ML-DFT (r2SCAN) predicts that Ir4AlMn3Sb2 in I4/mmm, #139 has a total density of states (TDOS) at E_F of 0.339 per eV per atom.
ML-DFT (r2SCAN) gives Ti10Zn7PbN9 in Pmn21 a total density of states (TDOS) at E_F of 0.304 per eV per atom.
ML-DFT (r2SCAN) gives Sn4SrBa in F-43m, #216 a total density of states (TDOS) at E_F of 0.129 per eV per atom.
ML-DFT (r2SCAN) predicts that Ag3IrCa in Cmcm, #63 has a total density of states (TDOS) at E_F of 0.382 per eV per atom.
ML-DFT (r2SCAN) gives Sc12Ni6P in Im-3 a total density of states (TDOS) at E_F of 0.93 per eV per atom.
ML-DFT (r2SCAN) gives BiNb in P4/nmm, #129 a total density of states (TDOS) at E_F of 0.64 per eV per atom.
ML-DFT (r2SCAN) predicts that ZnNiLi14 in I-43m, #217 has a total density of states (TDOS) at E_F of 0.435 per eV per atom.
ML-r²SCAN+rVV10 gives InRuNiZr in I4/mmm, #139 a total density of states (TDOS) at E_F of 0.393 per eV per atom.